Estimates from a network trained on simulations for possibly hypothetical materials:

When Y2CoSi2 (C2/m) is calculated with ML-DFT-r2SCAN, the magnetic moment is 0.033 μB per atom.